Surrogate-model predictions

Formula, Case, Functional, Charge-neutral pair binding energy [eV]
bulk hexagonal BN, C_i-Co_i pair, surrogate HSE06, 3.98